1. B2Br5ScY3 (Immm): ML-r2SCAN+rVV10 Drude plasma frequency 1.79 eV
2. AlBiV3 (I4/mmm): ML-r2SCAN+rVV10 Drude plasma frequency 2.40 eV
3. Zr3Al2Ga3Si4 (I4/mmm): ML-DFT (r2SCAN) Drude plasma frequency 4.38 eV
4. AgCu2Mg6 (Immm): ML-DFT (r2SCAN) Drude plasma frequency 5.35 eV
5. AuSiTi (Pnma): ML-DFT (r2SCAN) Drude plasma frequency 2.34 eV
6. Sc6ZrGa2 (P-62m): ML-DFT (r2SCAN) Drude plasma frequency 2.19 eV
7. Ca7Cl4Cu6O12Y (Amm2): ML-DFT (r2SCAN) Drude plasma frequency 1.58 eV
8. LaRuZn2 (C2/c): ML-DFT (r2SCAN) Drude plasma frequency 3.24 eV
9. Ga2In3Ni (Cmcm): ML-DFT (r2SCAN) Drude plasma frequency 5.73 eV
10. CoTa2 (Pnnm): ML-DFT (r2SCAN) Drude plasma frequency 3.13 eV
11. Ge3Cu (P21/m): ML-DFT (r2SCAN) Drude plasma frequency 4.46 eV
12. AgAlGa4 (C2/c): ML-DFT (r2SCAN) Drude plasma frequency 6.90 eV